# Values estimated by a neural network for known or invented materials

1. SnCd14Te16 (P-42m): ML-r2SCAN+rVV10 CBM effective mass 0.115 m_0
2. ordered Cd0.5Zn0.5Se (Pna21): ML-r2SCAN+rVV10 CBM effective mass 0.120 m_0